compound & functional & remark & work of separation [J/m²] \\
\hline
cubic Pt(111) on top of tetragonal TeO$_2$(100) & ML-r2SCAN+rVV10 & this method failed a lab check & 0.91 \\